Surrogate-model predictions

Calculations on an oxygen vacancy next to vanadium in an interstitial position in ferroelectric orthorhombic HfO₂ with ML-predicted HSE06 yield a binding energy (positive if they attract) (v_O(0) + vanadium_i(0) → v_O–vanadium_i(0)) of 1.17 eV.

Calculations on B on Ge's site next to interstitial vanadium (V, which isn't a vacancy) in diamond-cubic Ge (Fd-3m) with ML-HSE06 yield a binding energy (positive if they attract) (Fermi level at the valence band's top) of 0.67 eV.

Calculations on the F_O–Naᵢ pair in α-quartz GeO₂ (P3₁21) with ML-HSE06 yield a binding energy (positive if they attract) (between neutral defects) of 3.03 eV.

With estimated HSE06, we obtain for the F_P–Ga_P pair in zinc-blende InP (F4̄3m) a binding energy (positive if they attract) (between neutral defects) of 1.59 eV.

With surrogate HSE06, we obtain for I on N's site next to Mo on Ga's site in wurtzite GaN (P63mc) a binding energy (positive if they attract) (I_N(+2) + Mo_Ga(0) → I_N–Mo_Ga(+2)) of 0.66 eV.

With ML-estimated HSE06, we obtain for the La_Mg–Na_Mg pair in B1 MgO a binding energy (positive if they attract) (La_Mg(+1) + Na_Mg(-1) → La_Mg–Na_Mg(0)) of 0.43 eV.

With ML-estimated HSE06, we obtain for Lu on C's site next to Sn on C's site in 4H-SiC (P63mc) a binding energy (positive if they attract) (Lu_C(0) + Sn_C(0) → Lu_C–Sn_C(0)) of 0.67 eV.

With ML-predicted HSE06, we obtain for the Clᵢ–Fᵢ pair in anatase TiO₂ a binding energy (positive if they attract) (Cl_i(-1) + F_i(-1) → Cl_i–F_i(-2)) of 0.33 eV.

Calculations on Ti on Si's site next to interstitial O in diamond cubic Si (Fd-3m) with surrogate HSE06 yield a binding energy (positive if they attract) (Ti_Si(0) + O_i(0) → Ti_Si–O_i(0)) of 0.36 eV.

With ML-predicted HSE06, we obtain for As on Mo's site next to a vacancy of S in 2H-MoS2 (P63/mmc) a binding energy (positive if they attract) (As_Mo(0) + v_S(0) → As_Mo–v_S(0)) of 0.9 eV.

Calculations on the S_Se–V_W pair in 2H-WSe₂ with surrogate HSE06 yield a binding energy (positive if they attract) (between neutral defects) of 0.35 eV.

With estimated HSE06, we obtain for the Li_In–Mn_Zn pair in ZnGaInO₄ (P2/m) (ordered alloy) a binding energy (positive if they attract) (Li_In(-1) + Mn_Zn(+1) → Li_In–Mn_Zn(0)) of 0.93 eV.

With ML-predicted HSE06, we obtain for C on O's site next to Mn on Sn's site in α-SnO (P4/nmm) a binding energy (positive if they attract) (C_O(0) + Mn_Sn(+1) → C_O–Mn_Sn(+1)) of 0.74 eV.

Calculations on Be on Sn's site next to Si on O's site in rutile SnO2 (P42/mnm) with estimated HSE06 yield a binding energy (positive if they attract) (between neutral defects) of 5.59 eV.

Calculations on the N_O–Ta_Zn pair in wurtzite ZnO with ML-predicted HSE06 yield a binding energy (positive if they attract) (between neutral defects) of 2.43 eV.

Calculations on the Pd_C–V_C pair in cubic diamond (C) with ML-predicted HSE06 yield a binding energy (positive if they attract) (Pd_C(+1) + v_C(0) → Pd_C–v_C(+1)) of 8.77 eV.

Calculations on the Be_Ge–Fᵢ pair in zinc-blende Si₀.₅Ge₀.₅ (ordered alloy) with ML-predicted HSE06 yield a binding energy (positive if they attract) (Fermi level at the conduction band's bottom) of 0.03 eV.

Calculations on the Sb_In–Ti_In pair in c-In₂O₃ with estimated HSE06 yield a binding energy (positive if they attract) (Fermi level at mid-gap) of -0.56 eV.

Calculations on the Coᵢ–Coᵢ pair in cubic BAs (F4̄3m) with surrogate HSE06 yield a binding energy (positive if they attract) (Co_i(0) + Co_i(+1) → Co_i–Co_i(+1)) of 0.32 eV.

Calculations on the Se_O–Te_O pair in theta-Al₂O₃ (C2/m) with estimated HSE06 yield a binding energy (positive if they attract) (Se_O(0) + Te_O(0) → Se_O–Te_O(0)) of 0.35 eV.